* AgMg$_2$AlTe$_4$ in I$\bar{4}$2m, no. 121, magnesium vacancy (V$_\text{Mg}$): ML-r2SCAN with HSE06 band edges (remark: further charges may be stable) acceptor ionization energy (0/-1) 0.65 eV
* CaYAuS3 in Cmcm, Ca on S's site: ML-r2SCAN with HSE06 band edges (remark: further charges may be stable) acceptor ionization energy (0/-1) 1.81 eV
* EuGd$_2$Se$_4$ in I$\bar{4}$2d, no. 122, tungsten at the europium position (W$_\text{Eu}$): ML-HSE06 hybrid DFT (remark: further charges may be stable) acceptor ionization energy (0/-1) 1.37 eV
* AlVO$_4$ (aluminum orthovanadate) in P$\bar{1}$, no. 2, aluminum vacancy (Vac$_\text{Al}$): ML-HSE06 hybrid DFT (remark: further charges may be stable) acceptor ionization energy (0/-1) 1.61 eV